crystal & method & remark & valence-band edge of the film above that of the substrate [eV] \\
\hline
F-43m CuI(110) on P-6m2 GaSe(0001) & ML-r2SCAN+rVV10 with HSE06 band edges & - & -0.03 \\
trigonal La2O2S(0001)/orthorhombic AlGaN2(010) [wurtzite (10-10)] interface & ML-r2SCAN+rVV10 with HSE06 band edges & - & -0.17 \\
R-3m NaLuS2(10-14) on Fm-3m NaI(100) & ML-r2SCAN+rVV10 with HSE06 band edges & - & 0.39 \\
monoclinic BiO2(11-1)/cubic CuI(111)A interface, coincidence cell 3 & ML-r2SCAN+rVV10 with HSE06 band edges & - & -1.65 \\
tetragonal BaMoO4(001)/tetragonal SnO2(101) interface & ML-r2SCAN+rVV10 with HSE06 band edges & - & -0.75 \\
cubic Mg2Ge(110)/trigonal SiO2(10-10) interface & ML-r2SCAN+rVV10 with HSE06 band edges & - & 4.93 \\
zinc-blende ZnTe(110)/rhombohedral RbLaSe2(10-14) interface & ML-r2SCAN+rVV10 with HSE06 band edges & - & 0.72 \\
tetragonal Cu2ZnSiTe4(110)/orthorhombic Ag2SO4(111) interface & ML-r2SCAN+rVV10 with HSE06 band edges & - & 1.61 \\
rhombohedral B6As(0001)/rhombohedral Al2O3(0001) interface & ML-r2SCAN+rVV10 with HSE06 band edges & - & 2.51 \\
cubic BaZrO3(110)/SiO2(100) [P41212] interface & ML-r2SCAN+rVV10 with HSE06 band edges & - & 1.55 \\
hexagonal InN(0001)A/monoclinic Ga2O3(100) interface & ML-r2SCAN+rVV10 with HSE06 band edges & - & 2.00 \\
rhombohedral KDyS2(10-14)/orthorhombic Na3AgO2(110) interface & ML-r2SCAN+rVV10 with HSE06 band edges & 4f levels left out & -0.48 \\
γ-Bi2MoO6(120)/cubic SiGe(110) interface & ML-r2SCAN+rVV10 with HSE06 band edges & - & -2.78 \\
cubic LiBr(100)/cubic FeS2(100) interface & ML-r2SCAN+rVV10 with HSE06 band edges & - & -1.47 \\
PbFCl-type CaHBr(001)/rhombohedral RbNdO2(0001) interface & ML-r2SCAN+rVV10 with HSE06 band edges & 4f levels left out & -3.95 \\
P3121 BaZnO2(01-12) on Pbca HfO2(010), fit 2 & ML-r2SCAN+rVV10 with HSE06 band edges & - & 1.12 \\